Output of a DFT surrogate for possibly hypothetical materials (not first-principles results)

We ran an ML model of the study of adsorption in HSE06 (starting from r2SCAN's structures) on a (01-15)-oriented surface of BaNi4As2 [R-3m, No. 166] and found that its adsorption energy of H by HSE06 is -0.6 eV.

We ran an ML model of the study of adsorption in HSE06+D4 (starting from r2SCAN's structures) on a (001)-oriented surface of Y3Ta2Ge2N4 [I4/mmm, No. 139] and found that its adsorption energy of CO by HSE06+D4 is -0.8 eV.

We ran ML-RPBE on a (001)-oriented surface of SmTiSi [I4/mmm, No. 139] and found that its adsorption energy of CO by RPBE is -1.0 eV.

We ran ML-RPBE on the (10-1) surface of Ga6Hg2TeSe6O3 [P-1] and found that its adsorption energy of OH by RPBE is 0.6 eV.

When a (210)-oriented surface of LaCu5Sn [Pnma, No. 62] is calculated with ML-RPBE, the adsorption energy of S by RPBE is -2.0 eV.

When a (101)-oriented surface of LaIrSi [Pnma, No. 62] is calculated with ML-r2SCAN, the adsorption energy of H by r2SCAN is -0.7 eV.

We ran ML-RPBE on a (011)-oriented surface of Cu2AlS3 [Imm2, No. 44] and found that its adsorption energy of CO by RPBE is -0.5 eV.

We ran ML-RPBE on a (110)-oriented surface of Zr2CN [I41/amd, No. 141] and found that its adsorption energy of OH by RPBE is -0.7 eV.

When a (001)-oriented surface of Pd4ReF [Pnma, No. 62] is calculated with ML-r2SCAN, the adsorption energy of H by r2SCAN is -0.7 eV.

When the (010) surface of Sc2CoSb [P21/m] is calculated with ML-r2SCAN, the adsorption energy of NH3 by r2SCAN is -1.2 eV.

When the (100) surface of Hf2SbN2 [C2/m] is calculated with ML-RPBE, the adsorption energy of H by RPBE is -0.1 eV.

When a (013)-oriented surface of CoPdSi [Pnma, No. 62] is calculated with ML-RPBE, the adsorption energy of OH by RPBE is -0.3 eV.